# Learned estimates of DFT results for known or invented materials

With ML-r2SCAN with HSE06's shift, we obtain for amorphous Ni58Nb42 oxide (remark: a learned potential made the glass; this method failed a lab check) an estimated Tauc band gap of 4.05 eV. Calculations on amorphous Si57Mg23Y14Ir6 oxide with ML-r2SCAN with HSE06's shift (remark: a learned potential made the glass; this method failed a lab check) yield an estimated Tauc band gap of 5.57 eV. With ML-r2SCAN with HSE06's shift, we obtain for amorphous Si<sub>15.8</sub>B<sub>12.5</sub>Al<sub>8.5</sub>O<sub>63.2</sub> (remark: a learned potential made the glass; this method failed a lab check) an estimated Tauc band gap of 7.22 eV. Calculations on amorphous tantalum-tellurium-selenium (16 at.% Ta, 13 at.% Te and 71 at.% Se) with ML-r2SCAN with HSE06's shift (remark: a learned potential made the glass; this method failed a lab check) yield an estimated Tauc band gap of 1.27 eV. Calculations on amorphous Nb<sub>21.8</sub>Ti<sub>5</sub>Ca<sub>4.4</sub>O<sub>68.8</sub> with ML-r2SCAN with HSE06's shift (remark: a learned potential made the glass; this method failed a lab check) yield an estimated Tauc band gap of 4.21 eV. Calculations on amorphous Zn<sub>17.2</sub>Hf<sub>13.7</sub>Si<sub>8.2</sub>O<sub>60.9</sub> with ML-r2SCAN with HSE06's shift (remark: a learned potential made the glass; this method failed a lab check) yield an estimated Tauc band gap of 4.61 eV. With ML-r2SCAN with HSE06's shift, we obtain for amorphous Si<sub>21.1</sub>Al<sub>8.5</sub>Ta<sub>4.4</sub>O<sub>66</sub> (remark: a learned potential made the glass; this method failed a lab check) an estimated Tauc band gap of 5.39 eV. Calculations on amorphous Hf<sub>12.9</sub>Si<sub>12.2</sub>Zr<sub>5.2</sub>Sr<sub>4.5</sub>O<sub>65.2</sub> with ML-r2SCAN with HSE06's shift (remark: a learned potential made the glass; this method failed a lab check) yield an estimated Tauc band gap of 5.70 eV. Calculations on amorphous Hf<sub>13.9</sub>Si<sub>12.5</sub>Al<sub>8.3</sub>O<sub>65.3</sub> with ML-r2SCAN with HSE06's shift (remark: a learned potential made the glass; this method failed a lab check) yield an estimated Tauc band gap of 5.96 eV. Calculations on amorphous N53Si47 oxide with ML-r2SCAN with HSE06's shift (remark: a learned potential made the glass; this method failed a lab check) yield an estimated Tauc band gap of 4.74 eV. Calculations on amorphous tungsten-tellurium-selenium (4 at.% W, 59 at.% Te and 37 at.% Se) with ML-r2SCAN with HSE06's shift (remark: a learned potential made the glass; this method failed a lab check) yield an estimated Tauc band gap of 0.64 eV. Calculations on amorphous tin-sulfur (31 at.% Sn and 69 at.% S) with ML-r2SCAN with HSE06's shift (remark: a learned potential made the glass; this method failed a lab check) yield an estimated Tauc band gap of 1.43 eV. Calculations on amorphous tin-germanium-phosphorus-tellurium (9 at.% Sn, 10 at.% Ge, 3 at.% P and 78 at.% Te) with ML-r2SCAN with HSE06's shift (remark: a learned potential made the glass; this method failed a lab check) yield an estimated Tauc band gap of 0.38 eV. Calculations on amorphous Si70As14Se16 with ML-r2SCAN with HSE06's shift (remark: a learned potential made the glass; this method failed a lab check) yield an estimated Tauc band gap of 1.37 eV. Calculations on amorphous zinc-tellurium-selenium (9 at.% Zn, 50 at.% Te and 41 at.% Se) with ML-r2SCAN with HSE06's shift (remark: a learned potential made the glass; this method failed a lab check) yield an estimated Tauc band gap of 0.72 eV. With ML-r2SCAN with HSE06's shift, we obtain for amorphous Y<sub>17.9</sub>Al<sub>10.7</sub>Si<sub>9.5</sub>O<sub>61.9</sub> (remark: a learned potential made the glass; this method failed a lab check) an estimated Tauc band gap of 6.01 eV. Calculations on amorphous Ti55Hf45 oxynitride with 10% N with ML-r2SCAN with HSE06's shift (remark: a learned potential made the glass; this method failed a lab check) yield an estimated Tauc band gap of 3.67 eV. Calculations on amorphous Si<sub>21.3</sub>Al<sub>5.7</sub>B<sub>5.3</sub>Y<sub>5.7</sub>O<sub>50.9</sub>N<sub>11.2</sub> with ML-r2SCAN with HSE06's shift (remark: a learned potential made the glass; this method failed a lab check) yield an estimated Tauc band gap of 5.50 eV. With ML-r2SCAN with HSE06's shift, we obtain for amorphous Si69Zr31 oxynitride with 75% N (remark: a learned potential made the glass; this method failed a lab check) an estimated Tauc band gap of 3.47 eV. Calculations on amorphous Si<sub>22.4</sub>Y<sub>8.4</sub>B<sub>7.2</sub>O<sub>49.6</sub>N<sub>12.4</sub> with ML-r2SCAN with HSE06's shift (remark: a learned potential made the glass; this method failed a lab check) yield an estimated Tauc band gap of 5.37 eV. Calculations on amorphous Bi<sub>36.8</sub>Al<sub>3.2</sub>O<sub>60</sub> with ML-r2SCAN with HSE06's shift (remark: a learned potential made the glass; this method failed a lab check) yield an estimated Tauc band gap of 3.02 eV. With ML-r2SCAN with HSE06's shift, we obtain for amorphous Pb<sub>26.1</sub>Si<sub>16</sub>O<sub>58</sub> (remark: a learned potential made the glass; this method failed a lab check) an estimated Tauc band gap of 3.53 eV. With ML-r2SCAN with HSE06's shift, we obtain for amorphous Ta<sub>20.4</sub>Nb<sub>4.9</sub>Ge<sub>3.8</sub>O<sub>70.9</sub> (remark: a learned potential made the glass; this method failed a lab check) an estimated Tauc band gap of 4.52 eV. With ML-r2SCAN with HSE06's shift, we obtain for amorphous antimony-selenium-sulfur (48 at.% Sb, 11 at.% Se and 41 at.% S) (remark: a learned potential made the glass; this method failed a lab check) an estimated Tauc band gap of 1.16 eV. With ML-r2SCAN with HSE06's shift, we obtain for amorphous Si<sub>22.5</sub>Zn<sub>12</sub>Zr<sub>4.3</sub>O<sub>52.7</sub>N<sub>8.6</sub> (remark: a learned potential made the glass; this method failed a lab check) an estimated Tauc band gap of 4.64 eV. Calculations on amorphous Si<sub>40.2</sub>Zn<sub>2.6</sub>O<sub>5.7</sub>N<sub>51.5</sub> with ML-r2SCAN with HSE06's shift (remark: a learned potential made the glass; this method failed a lab check) yield an estimated Tauc band gap of 4.44 eV. With ML-r2SCAN with HSE06's shift, we obtain for amorphous Ge50Se33Te17 (remark: a learned potential made the glass; this method failed a lab check) an estimated Tauc band gap of 0.59 eV. With ML-r2SCAN with HSE06's shift, we obtain for amorphous In<sub>28</sub>Sr<sub>15.1</sub>O<sub>57</sub> (remark: a learned potential made the glass; this method failed a lab check) an estimated Tauc band gap of 2.47 eV. Calculations on amorphous La<sub>31.7</sub>Al<sub>13.6</sub>O<sub>28.5</sub>N<sub>26.3</sub> with ML-r2SCAN with HSE06's shift (remark: a learned potential made the glass; this method failed a lab check) yield an estimated Tauc band gap of 3.00 eV. With ML-r2SCAN with HSE06's shift, we obtain for amorphous P68Mg20B12 oxide (remark: a learned potential made the glass; this method failed a lab check) an estimated Tauc band gap of 7.53 eV. With ML-r2SCAN with HSE06's shift, we obtain for amorphous Al83Si9Ti8 oxide (remark: a learned potential made the glass; this method failed a lab check) an estimated Tauc band gap of 4.33 eV. With ML-r2SCAN with HSE06's shift, we obtain for amorphous Si<sub>19.1</sub>Hf<sub>11.9</sub>B<sub>7.3</sub>O<sub>39.5</sub>N<sub>22.2</sub> (remark: a learned potential made the glass; this method failed a lab check) an estimated Tauc band gap of 4.35 eV.